# Estimates from a network trained on simulations for possibly hypothetical materials

Compound & Symmetry & Method & Index of refraction at 589 nm \\
\hline
C15H26O3S & P1 & ML-r²SCAN+rVV10 shifted to the HSE06 gap & 1.64 \\
SbCdO3 & R3 & ML-r²SCAN shifted to the HSE06 gap & 2.39 \\
PaK2S3 & C2/m & ML-r²SCAN+rVV10 shifted to the HSE06 gap & 2.10 \\
WO5Hf & Pnma & ML-r²SCAN shifted to the HSE06 gap & 1.95 \\
Mg8GeTe6 & Pmn21 & ML-r²SCAN shifted to the HSE06 gap & 2.88 \\
BaIr2S4 & Cc & ML-r²SCAN+rVV10 shifted to the HSE06 gap & 3.62 \\
PbSrLi2O4 & I-42m & ML-r²SCAN shifted to the HSE06 gap & 2.06 \\
AgCsSeS2 & P-1 & ML-r²SCAN+rVV10 shifted to the HSE06 gap & 2.66 \\
NpCS4 & I41/acd & ML-r²SCAN shifted to the HSE06 gap & 2.92 \\
CaZnF4 & I4/mcm & ML-r²SCAN+U shifted to the HSE06 gap & 1.47 \\
Ca6N3I2Cl & P-3m1 & ML-r²SCAN shifted to the HSE06 gap & 2.27 \\
Zr2TmBa3O8 & P-3m1 & ML-r²SCAN+U shifted to the HSE06 gap & 1.98 \\